Values estimated by a neural network for materials that may not exist (not calculations)

[ML-r2SCAN shifted to the HSE06 gap] Ag₂Cu₂F₁₂Ga (space group P-1, no. 2): η_max of an ideal 0.5 μm thick solar cell (direct transitions only) = 25.3 %
[ML-r²SCAN] CaO₁₁Zr₅ (space group Pnma, no. 62): E_ZPE = 66.9 meV per atom
[ML-r²SCAN] Al₃HfSc₁₂ (space group P4/mmm, no. 123): Im ε_inter at ħω = 2 eV = 15.6
[ML-r2SCAN+rVV10] Ba₄GeS₂Se (space group P2/m, no. 10): density of states at the Fermi energy = 0.126 per eV per atom
[ML-r2SCAN+rVV10 and r2SCAN] CdSSeZn (space group P-1, no. 2): hole polaron binding energy = 36 meV
[ML-r2SCAN+rVV10 shifted to the HSE06 gap] AsK₄Rb₂Sb (space group P-6m2, no. 187): η_max of an ideal 0.5 μm thick solar cell (direct transitions only) = 18.0 %
[ML-HSE06 + SOC] Ga₀.₁₂₅Al₀.₈₇₅Sb/ZnTe heterostructure on GaSb(001): predicted band gap of ZnTe = 1.91 eV
[ML-r²SCAN] AlB₂Hf (space group P-62m, no. 189), (10-10) facet: average surface stress (f_xx + f_yy)/2 (positive in tension) = 1.85 N/m